Formula	Symmetry	Case	Method	Remark	Result
interface of AlAs with In₀.₁₂₅Al₀.₁₂₅Ga₀.₇₅P, pseudomorphic on InP(110)	-	-	ML-HSE06 + spin-orbit coupling	this method failed a lab check	valence-band offset (AlAs minus In₀.₁₂₅Al₀.₁₂₅Ga₀.₇₅P) -0.19 eV
Bi2InO2S2Br	I4mm	-	ML-HSE	-	predicted energy gap 1.62 eV
orthorhombic Pr₂Fe₃Ge₅ (praseodymium iron germanide)	Ibam	-	ML-GGA-PBEsol	4f levels left out	predicted energy gap 0.00 eV
hexagonal Gd₂OSeF₂	P6₃/m	-	ML-r²SCAN	-	formation enthalpy -3.68 eV atom⁻¹
ScSe/In₂AsP (110)	-	-	ML-r2SCAN with HSE06 band edges	this method failed a lab check	E_c − E_F at the interface -0.11 eV
(01-12)-oriented trigonal intermetallic CrSn₄ surface	P3₁21	-	ML-r²SCAN	-	vacuum work function 4.20 eV
tetragonal Li₂Mg₅Ti₃O₅N₃F₂	P4/mmm	-	ML-GGA-PBEsol	-	bulk modulus 172 GPa
monoclinic Rb₂MnZn₂Si₂H₁₀	C2/c	neutral Zn vacancy defect, Zn-rich	ML-r²SCAN	-	formation energy 0.53 eV
interface of AlGaAs (Al fraction 0.3125) with AlGaP (Al fraction 0.5), pseudomorphic on GaP(001)	-	-	ML-HSE06 + spin-orbit coupling	this method failed a lab check	valence-band offset (Al₀.₃₁₂₅Ga₀.₆₈₇₅As minus Al₀.₅Ga₀.₅P) 0.84 eV
Ti₃AlN (100) [Pm-3m] deposited on Be (10-10) [P6₃/mmc], fit 2	-	-	ML-r2SCAN+rVV10	this method failed a lab check	work of separation 3.06 J m⁻²
InP (110) [F-43m] with an YN (100) [Fm-3m] overlayer	-	-	ML-r2SCAN+rVV10 with HSE06 band edges	-	valence-band offset (YN minus InP) -0.02 eV
In (001) [I4/mmm] deposited on BaO₂ (001) [I4/mmm]	-	-	ML-r2SCAN+rVV10	this method failed a lab check	work of separation 1.20 J m⁻²